Surrogate-model predictions

| Crystal | System | Functional | Result |
|---|---|---|---|
| polar orthorhombic HfO2 | nearest-neighbor pair of interstitial F and a S_O substitution | surrogate HSE06 | energy gain upon S_O(0) + F_i(-1) → S_O–F_i(-1) 0.49 eV |
| α-Ge | In at a Ge site next to Se replacing a Ge atom | estimated HSE06 | binding energy at E_F = the conduction band's bottom 1.11 eV |
| diamond | nearest-neighbour pair of a single Se atom replacing C and one O atom in place of a host C atom | surrogate HSE06 | defect-pair binding energy for O_C(-2) + Se_C(0) → O_C–Se_C(-2) 5.29 eV |
| 3C-SiC | Be on Si's site next to P on C's site | surrogate HSE06 | binding energy evaluated at the valence band's top 1.1 eV |